Learned estimates of DFT results for real and hypothetical materials:

amorphous Zr0.9Sn0.1O2 on InGaAs2 by ML-r²SCAN with hybrid band edges (remark: a learned potential made the glass; this method failed a lab check) -> ΔEc (barrier for electrons) 2.12 eV
amorphous Sr0.6Ti0.4O1.4 on InAlAs2 by ML-r²SCAN with hybrid band edges (remark: a learned potential made the glass; this method failed a lab check) -> ΔEc (barrier for electrons) 1.70 eV